Values estimated by a neural network for materials that may not exist (not first-principles results)

Calculations on a Zr-on-Cs substitution (Zr_Cs) in CsFe₂S₃ (space group Cmcm) with ML-DD-RSH-CAM (remark: further charges may be stable) yield a transition level above valence band (+1/0) of 2.4 eV.